Values estimated by a neural network (not first-principles results).

crystal & symmetry & case & functional & remark & donor level (+/0) above Ev [eV] \\
\hline
La2CuGaSe5 & Cmc21 & Zr on La's site & ML-HSE06 hybrid DFT & further charges may be stable & 1.28 \\